crystal & symmetry & system & functional & remark & formation energy with the Fermi level at midgap [eV] \\
\hline
ordered ZnSn0.5Si0.5As2 & I-4 & tin-on-silicon antisite (Sn_Si), under the most favorable growth conditions for the defect & ML-r2SCAN with HSE06 band edges & further charges may be stable & 0.03 \\
Zn3BeTe4 & P-43m & fluorine substitutional on tellurium (F_Te), under the most favorable growth conditions for the defect & ML-r2SCAN+rVV10 with HSE06 band edges & further charges may be stable & 2.70 \\
yttrium scandate & Pnma & platinum substitutional on scandium (Pt_Sc), under the most favorable growth conditions for the defect & ML-r2SCAN with HSE06 band edges & further charges may be stable & 1.28 \\
LaBiCu2O2Se2 & P4mm & iron substitutional on bismuth (Fe_Bi), under the most favorable growth conditions for the defect & ML-r2SCAN with HSE06 band edges & further charges may be stable & 1.45 \\